Learned estimates of DFT results for materials that may not exist (not calculations):

* SnGaS3 (P2_1, no. 4): ML-r2SCAN+rVV10 compression modulus 29.7 GPa
* In2BaO4 (P2_1/m, no. 11): ML-DFT (r2SCAN) effective mass (holes) 2.57 m0
* Ru4TaHf3 (P4/mmm, no. 123), Ta_Ru + Ru_Ta antisite pair, charge: 0: ML-DFT (r2SCAN) E_f (close antisite pair) 1.41 eV
* amorphous Zr0.68La0.17Nb0.15O0.8N0.8: ML-DFT (r2SCAN) (remark: a learned potential made the glass) static relative permittivity 29.2